| formula | symmetry | case | method | remark | result |
|---|---|---|---|---|---|
| YRuRhSn | Im-3 | (110)-oriented surface | ML-r2SCAN | - | E_vac − E_F 3.76 eV |
| amorphous Co67B23P10 | - | - | ML-r2SCAN | a learned potential made the glass | mass density (ρ) 7.84 g/cc |
| InGaP2 (001) [P-4m2] [zincblende (100)]/Rh2O3 (100) [Pbcn] | - | - | ML-r2SCAN+rVV10 with HSE06 band edges | - | hole barrier from InGaP2 into Rh2O3 0.49 eV |
| amorphous arsenic-boron-tellurium-sulfur (34 at.% As, 7 at.% B, 30 at.% Te and 29 at.% S) | - | - | ML-r2SCAN+rVV10 | a learned potential made the glass | mass density (ρ) 4.24 g/cc |
| Ti3Cu4GeO12 | R3 | - | ML-r2SCAN+rVV10 | - | predicted bandgap energy 1.17 eV |
| La0.5Y0.5ScO3/LaAlO3 heterojunction (substrate: La0.5Bi0.5Ga0.75In0.25O3(001)) | - | - | an ML model of a dielectric-dependent hybrid+SOC | this method failed a lab check | electron barrier from La0.5Y0.5ScO3 into LaAlO3 -0.90 eV |
| crystalline VN on amorphous HfSiO4 | - | - | ML-r2SCAN | a learned potential made the glass; this method failed a lab check | effective work function 4.34 eV |
| Zn2BeO3 | Imm2 | lithium substitutional on zinc (LiZn) | ML-DD-RSH-CAM | further charges may be stable | (0/+1) level relative to the valence band maximum 1.01 eV |
| Zn4Al2Te5 | I41/amd | - | ML-HSE06 | - | predicted bandgap energy 0.33 eV |
| Hf10Nb2Be4ZnGe8Te4 | C2/m | - | ML-r2SCAN | - | incompressibility 68 GPa |
| K3C6O2N8H | C2/c | N/C site exchange, charge: 0 | ML-r2SCAN | - | close anti-site pair energy 1.12 eV |
| amorphous S11Se63Ge26 | - | - | ML-r2SCAN with HSE06's shift | a learned potential made the glass; this method failed a lab check | predicted Tauc bandgap E_g 1.79 eV |